Estimated by a model fitted to DFT

hexagonal La2O3, Ca on La's site next to a vacancy of La / estimated HSE06 (remark: shallow levels aren't counted) / transition level above valence band (-1/-2): 1.21 eV
monoclinic ZrO2, Zn on Zr's site next to Zr on O's site / ML-HSE06 (remark: shallow levels aren't counted) / ε(0/-1) − E_V: 4.21 eV
bixbyite In2O3, nearest-neighbour pair of one F atom in an interstitial position and Cr at an interstitial site / ML-predicted HSE06 (remark: shallow levels aren't counted) / thermodynamic charge transition level (+1/0) from the valence band: 2.43 eV
wurtzite AlN, complex of the Re_Al substitutional defect and Be occupying one Al site at nearest-neighbour separation / ML-predicted HSE06 (remark: shallow levels aren't counted) / transition level above valence band (+2/+1): 0.84 eV
HfZrO4 (Pc), S-on-O substitution directly beside Zn substituting for Hf, an ordered alloy / surrogate HSE06 (remark: shallow levels aren't counted) / +2/0 level relative to the VBM: 2.28 eV
MgO (Fm-3m), nearest-neighbour pair of the F_O substitutional defect and an extra Ni atom between lattice sites / estimated HSE06 (remark: shallow levels aren't counted) / transition level above valence band (+2/+1): 3.42 eV
3C-SiC (F-43m), Ge substituting for Si next to a V_Si vacancy / ML-HSE06 (remark: shallow levels aren't counted) / (+1/0) level measured from the valence band maximum: 0.06 eV
α-quartz SiO2, nearest-neighbor pair of Zn on the Si site and C at an O site / ML-estimated HSE06 (remark: shallow levels aren't counted) / transition level above valence band (-1/-2): 5.52 eV
monoclinic Ga2O3, Sc replacing a Ga atom beside a C_O substitution / ML-HSE06 (remark: shallow levels aren't counted) / +2/+1 level, VBM-referenced: 2.5 eV
wurtzite GaN (P63mc), Mo occupying one Ga site paired with an interstitial F atom at nearest-neighbour distance / ML-predicted HSE06 (remark: shallow levels aren't counted) / +2/+1 ionization level above the VBM: 1.22 eV
wurtzite ZnO, silver replacing a zinc atom paired with lutetium on the zinc site / estimated HSE06 (remark: shallow levels aren't counted) / +1/0 level, VBM-referenced: 0.73 eV
wurtzite BeO, single K atom replacing Be next to the O monovacancy / ML-estimated HSE06 (remark: shallow levels aren't counted) / -1/-2 ionization level above the VBM: 8.63 eV
zinc-blende ZnTe, Mg on Zn's site next to interstitial Be / surrogate HSE06 (remark: shallow levels aren't counted) / transition level above valence band (+2/0): 1.37 eV
monoclinic HfO2, B on the Hf sublattice with Al on the Hf sublattice as its nearest neighbour / ML-HSE06 (remark: shallow levels aren't counted) / +2/+1 charge-state transition energy above the VBM: 0.54 eV
tetragonal GeO2, nearest-neighbor pair of a Mg atom occupying a Ge site and As in place of one O atom / surrogate HSE06 (remark: shallow levels aren't counted) / (-2/-3) level measured from the valence band maximum: 3.39 eV
romarchite (SnO), F_O-Zn_Sn pair / surrogate HSE06 (remark: shallow levels aren't counted) / 0/-1 level, VBM-referenced: 0.23 eV
HfSiO4 (I41/amd), C on O's site next to interstitial N / ML-predicted HSE06 (remark: shallow levels aren't counted) / -1/-3 level relative to the VBM: 5.12 eV
sapphire (Al2O3), In on Al's site next to La on Al's site / ML-HSE06 (remark: shallow levels aren't counted) / +1/0 level, VBM-referenced: 0.89 eV
bulk hexagonal BN, Mo substituting for B paired with Nb substituting for B / estimated HSE06 (remark: shallow levels aren't counted) / +4/+3 charge-state transition energy above the VBM: 0.25 eV
InGaZnO4 (P2/m), interstitial Cr atom adjacent to one P atom in place of a host Ga atom, an ordered alloy / estimated HSE06 (remark: shallow levels aren't counted) / transition level above valence band (+2/0): 2.74 eV
rutile SnO2 (P42/mnm), substitutional P on the O site immediately neighbouring Si occupying one Sn site / ML-predicted HSE06 (remark: shallow levels aren't counted) / transition level above valence band (+5/+3): 1.16 eV
zinc-blende GaAs, S occupying one As site as a nearest neighbour of Cl on the As sublattice / surrogate HSE06 (remark: shallow levels aren't counted) / +3/+1 level, VBM-referenced: 0.61 eV
rutile TiO2, C_O substitution next to W on the Ti site / ML-predicted HSE06 (remark: shallow levels aren't counted) / position of the +4/0 level above the VBM: 2.41 eV
diamond-cubic Ge (Fd-3m), Te_Ge-K_i pair / surrogate HSE06 (remark: shallow levels aren't counted) / ε(+3/+1) − E_V: 0.47 eV